Rough figures, taken from calculations and perturbed at random.

We consider Cl on Se's site next to interstitial H in 2H-WSe2 (P63/mmc), for which the approximate HSE06 association energy for Fermi energy at mid-gap (energy released on pairing) is 0.1 eV.
Our approximate r²SCAN+rVV10 with HSE06 band edges estimate of the hole barrier height for monolayer PtSe2 on NbN(100) (remark: this method failed a lab check: a barrier's change between two contacts, against spectra) is 1.2 eV.
Approximate HSE06 puts the association energy for neutral pair from neutral constituents (energy released on pairing) for the Sn–Sn complex (Sn_{In}–Sn_{In}) in bixbyite In2O3 at about -0.1 eV.
The approximate r²SCAN+rVV10 with HSE06 band edges data give the valence-band offset (MoSSe minus MoTe2) for MoTe2 on MoSSe (remark: this method failed a lab check: barrier for holes) as about -0.36 eV.
Note on AgTa0.75Sb0.25O3/KNb0.25Sb0.75O3 on KNb0.25Sb0.75O3(001): valence-band offset (AgTa0.75Sb0.25O3 minus KNb0.25Sb0.75O3) with approximate dielectric-dependent hybrid+SOC is about 0.9 eV.
The approximate r2SCAN prediction for the association energy for C_{O}⁰ + Sr_{Zr}²⁻ → (C_{O}-Sr_{Zr})²⁻ (energy released on pairing) of C on O's site next to Sr on Zr's site in monoclinic ZrO2 (P21/c) is 0.49 eV.
Q: What is the approximate HSE06 highest solute-jump saddle-point energy Esp for the As–vacancy pair moving on the Si sublattice in SiC (F-43m, cubic, 3C, singly positive) (remark: In r2SCAN the search met a form with two or more host atoms on other elements' sites, 2.7 eV under the path's top; The program warned of excitonic_instability at the lowest form or on the highest hop, so an electronic state may not be the lowest; At the highest saddle the closed shell isn't the lowest electronic state; If the spin changes on the way, to 2 unpaired electrons, the barrier in r2SCAN could be as low as 5.59 eV; If the spin changes on the way, to 2 unpaired electrons, the barrier in HSE06 could be as low as 6.25 eV)? A: 6.9 eV.
With exchange and correlation described by approximate r2SCAN, the migration barrier in all three dimensions for Ga_{i} diffusion in CaF2 (Fm-3m, cubic, fluorite-type, triply positive) (remark: r2SCAN's barrier changed by -0.60 eV from the smaller supercell to the larger, so it may not be converged in the cell's size) is about 1.44 eV.
Result for the N–vacancy complex (N_{P}–V_{P}) in cubic InP (F-43m, cubic), approximate HSE06 level, metastable (2+/+) level's depth below the conduction band minimum: 1.40 eV.
For the C–Li complex (C_{O}–Li_{Ga}) in monoclinic Ga2O3 (remark: C_O–Li_Ga(-1) has rearranged away from the named sites), we find the approximate PBE0 (2+/-) level relative to the valence band maximum to be about 3.52 eV.
The entry for Pmmn CrSBr(001) on P-3m1 SnS2(0001) records the approximate r²SCAN+rVV10 interfacial work of separation as 0.23 J m⁻².
Density functional theory with approximate r2SCAN puts the energy of segregation to the interface from within Si0.25Ge0.75 for Li as an interstitial at the interface of Ge on Si0.25Ge0.75(001) (1.59×10¹⁴ per cm²) (remark: the alloy is an ordered stand-in) at 0.03 eV.
The approximate r2SCAN functional places the migration barrier in all three dimensions for Na migration by the interstitial mechanism in TiO2 (I41/amd, anatase, charge +1) at about 0.60 eV.
The approximate r²SCAN+rVV10 result for the energy per unit area to separate the interface into unrelaxed slabs of Nb2CS2/molybdenum diselenide monolayer is 0.30 J m⁻².
